Machine-learned estimates follow: all values approximate what the named method would give, and none is a calculation or measurement. Some random noise has been added.

In the surrogate HSE06 description of the H_i defect bound to the vacancy-dopant cluster Bi2V in germanium, the sequential binding energy (energy with which the preformed neutral cluster holds one further neutral interstitial) is about 2.09 eV.
Within surrogate r2SCAN, the segregation energy (final minus initial energy as the dopant leaves the semiconductor interior for the best interface site) for the Sc/Ge(111) heterointerface hosting the Si-on-Ge substitution (remark: an idealized interface) comes to 0.2 eV.
The surrogate r2SCAN prediction for the segregation energy per dopant atom of F at an interstitial site at the plane of contact between CaGe and SiGe(001) (remark: an idealized interface) is -2.91 eV.
For the interfacial work of separation for the W(110)/ScB2(10-11) (aluminium diboride structure) interface with Cr at an areal density of 7.2 nm^-2 (remark: this method has passed no lab check, and failed one on pairs that react), the surrogate r2SCAN+rVV10 value is about 4.04 J/m².
The surrogate HSE06 interstitial detachment energy (cost of moving the added interstitial far from the cluster, all species neutral) for silicon containing the Hf_i defect attached to a cluster of one Te substituted next to a vacancy is 3.5 eV.
With exchange and correlation described by surrogate r2SCAN+rVV10, the relaxed work of adhesion for the Rh(111)-on-Si-ended La2SiO5(010) (X1 oxyorthosilicate structure) interface carrying 11.3 atoms of H per square nanometre (remark: this method failed a lab check: a work of adhesion's change between two substrates) is 0.79 J/m².
The defect-pair binding energy that surrogate HSE06 assigns to one Te atom in place of a host O atom directly beside the F interstitial in β-Ga2O3 (remark: all defects neutral) is 0.6 eV.
For substitutional Ru next to an interstitial Ni atom in silicon, the pair stabilization energy (energy saved by combining two neutral defects into a neutral complex) at the surrogate HSE06 level of theory is 1.4 eV.
Going by surrogate r2SCAN, the bulk-to-interface transfer energy (dopant energy at the best interface site minus that in the semiconductor) for interstitial Pt at an interface site in the amorphous Ta0.7La0.3O2.2/Si(001) stack (remark: an idealized interface; a learned potential made the glass) should be -0.8 eV.
For a single Sc interstitial directly beside Na substituting for Si in SiGe, ordered as zinc blende (the real alloy is random), the defect binding energy (pair and separate parts all uncharged, positive means bound) expected from surrogate HSE06 is 3.01 eV.
Surrogate HSE06 puts the pair binding energy (energy of the isolated neutral defects minus that of the neutral pair) for Mo at a site normally held by W as a nearest neighbour of Pt at a site normally held by W in WSe2 (P63/mmc) at 0.2 eV.
The short answer is that the surrogate r2SCAN relaxed separation energy per unit area for the Nb(110)/TiN(001) (rock salt structure) interface with Al at 0.92 monolayer coverage (remark: not checked against measurements) is about 1.0 J/m2.
With the surrogate r2SCAN functional, the minimum segregation energy (interface minus semiconductor interior, at the most favourable site) for a substitutional Al atom at the boundary between Si(001) and a film of amorphous Al2Ti2O7 (remark: an idealized interface; a learned potential made the glass) works out to -1.00 eV.
Turning to an interface between amorphous Ga2O3 and Si(001) containing interstitial Zr (remark: an idealized interface; a learned potential made the glass), the surrogate r2SCAN interface segregation energy (referenced to the dopant inside the semiconductor, negative if the best interface site attracts it) amounts to -1.3 eV.
Density functional theory with surrogate r2SCAN puts the interfacial segregation energy (energy at the preferred interface site, taking the semiconductor interior as zero) for the In_Si substitutional defect at the interface of amorphous Tb2O3 on Si(001) (remark: an idealized interface; a learned potential made the glass) at about 0.01 eV.
The table lists the surrogate r2SCAN+rVV10 separation energy per unit area (after relaxation, impurity kept on the side that minimizes the energy) for Pb(111) on ruthenium diboride-type RuB2(110) with S impurities at 5.5e14 cm⁻² between them (remark: this method has passed no lab check, and failed one on pairs that react) as 0.7 J/m².
For reference, the surrogate HSE06 neutral-state binding energy for WSe2 (P63/mmc) with an extra Ti atom between lattice sites sitting right next to a single Se vacancy is 2.7 eV.
The defect-pair binding energy for a defect pair in SrTiO3 with the Na interstitial next to an extra Co atom between lattice sites (remark: all defects neutral), according to surrogate HSE06, is 0.71 eV.
